Compound, Method, Remark, Separation work [J/m^2]
P4/mmm MnPd(101) on Fm-3m LaSe(100), ML-r2SCAN+rVV10, this method failed a lab check, 1.78
VTc (110) on Cu (100), ML-r2SCAN+rVV10, this method failed a lab check, 4.10
ZrPtGe (001) on Li2AgSb (110), ML-r2SCAN+rVV10, this method failed a lab check, 1.92
KPrS2 (10-11) on Bi2Te3 (0001), ML-r2SCAN+rVV10, this method failed a lab check, 0.24
AgI (110) on tetragonal ZrO2 (001), ML-r2SCAN+rVV10, this method failed a lab check, 0.28
α-W (110) on LaCuOSe (102), ML-r2SCAN+rVV10, this method failed a lab check, 2.01
Gd3NbO7 (010) on Ti5Si3 (10-10), ML-r2SCAN+rVV10, this method failed a lab check, 2.24
AlAs (110) on CuAlS2 (110), ML-r2SCAN+rVV10, this method failed a lab check, 1.28
Pm-3m LaSn3(100) on F-43m InP(110), ML-r2SCAN+rVV10, this method failed a lab check, 1.10
Fm-3m PbTe(100) on Pca21 ZrO2(110), ML-r2SCAN+rVV10, this method failed a lab check, 0.70
Sr3V2O8 (01-12) on ZnO (10-10), ML-r2SCAN+rVV10, this method failed a lab check, 1.18
Ti3O (0001) on InSe (0001) (P6_3/mmc), ML-r2SCAN+rVV10, this method failed a lab check, 2.29
LuPd (110) on HfS2 (0001), ML-r2SCAN+rVV10, this method failed a lab check, 1.36
"NdBO3 (101) on tetragonal HfO2 (100), coincidence cell 2", ML-r2SCAN+rVV10, this method failed a lab check, 1.89
"Ag (111) on CuAl2 (211), coincidence cell 3", ML-r2SCAN+rVV10, this method failed a lab check, 2.21
monoclinic BiVO4 (010) on WSe2 (0001), ML-r2SCAN+rVV10, this method failed a lab check, 0.33
Na (100) on orthorhombic SrZrO3 (001), ML-r2SCAN+rVV10, this method failed a lab check, 0.59
Pt2Si (100) on Ti2AlN (0001), ML-r2SCAN+rVV10, this method failed a lab check, 4.89
RbErS2 (10-11) on NiB (010), ML-r2SCAN+rVV10, this method failed a lab check, 0.80
GaP (110) on SrMg2As2 (0001), ML-r2SCAN+rVV10, this method failed a lab check, 0.75
Zr (10-11) on trigonal La2O3 (0001), ML-r2SCAN+rVV10, this method failed a lab check, 1.86
CuInO2 (11-20) on Ti5Al2C3 (0001), ML-r2SCAN+rVV10, this method failed a lab check, 4.26
ScPt (110) on PtGeSe (100), ML-r2SCAN+rVV10, this method failed a lab check, 2.30
BaB2Se6 (001) on SrCN2 (11-20), ML-r2SCAN+rVV10, this method failed a lab check, 0.35
NbAs (001) on SnTe (100), ML-r2SCAN+rVV10, this method failed a lab check, 2.59
In (001) on TiAl3 (001), ML-r2SCAN+rVV10, this method failed a lab check, 2.22
CaHBr (001) on InN (10-10), ML-r2SCAN+rVV10, this method failed a lab check, 0.34
AlP (110) on InF3 (10-14), ML-r2SCAN+rVV10, this method failed a lab check, 1.82
AlInP2 (100) [zincblende (110)] on Ba3V2O8 (01-12), ML-r2SCAN+rVV10, this method failed a lab check, 1.18
"Al (110) on PbCl2 (001), coincidence cell 3", ML-r2SCAN+rVV10, this method failed a lab check, 0.48
Pnma Sb2S3(100) on R-3c MgCO3(10-14), ML-r2SCAN+rVV10, this method failed a lab check, 0.26
Pt (100) on trigonal GeO2 (10-11), ML-r2SCAN+rVV10, this method failed a lab check, 1.79